Estimates, from a fitted model

# ML-estimated bandgap [eV]; ML-estimated volume per atom [Å³]; ML-estimated enthalpy of formation ΔH_f [eV atom⁻¹]; ML-estimated optical dielectric constant
MnGeAs$_{2}$ (space group Pna2$_{1}$, No. 33), 0.9 23 -0.18 12.4
RbCsNaVCl$_{6}$, 2.5 28 -2.0 2.79
Na$_{13}$P$_{4}$N$_{10}$Cl$_{3}$, 3.8 14.6 -1.0 3.00
CaNa$_{2}$SnS$_{4}$, 3.0 23 -1.4 4.51
Cu$_{3}$NbS$_{3.89}$Se$_{0.11}$, 2.6 20 -0.71 5.6
Ge0.1Pb0.9O, 2.5 18.9 -1.2 5.9
Cs$_{2}$SnP$_{2}$Se$_{9}$, 1.9 32 -0.60 5.2
BaYGe$_{4}$N$_{7}$, 3.5 13.5 -0.69 5.2